Estimates, from a fitted model

For each compound: ML-estimated a-axis length [Å]; ML-estimated atomic volume [Å^3]; ML-estimated thermal conductivity [W/(cm K)]; ML-estimated highest zone-centre phonon frequency [cm⁻¹]
Cs3Gd2Br9 [R-3c]: 9.4 36.7 0.0055 182
Ba2Co3As2O2 [I4/mmm]: 4.04 18.05 0.0357 440
Na5.94Cs0.06PbO5 [I4mm]: 7.3 14.05 0.0241 512
AlZn0.02Co0.834Cu0.146 [Pm-3m]: 2.96 12.15 0.53 404
Ta3O12Cl [P4/mnc]: 7.9 15.02 0.0322 1190
BeAl2S4 [I-4]: 6.7 18.35 0.074 539
In1.84Fe0.16O3 [R-3c]: 7.3 12.51 0.064 651
Ti2InPt2 [P42/mnm]: 6.7 16.75 0.124 283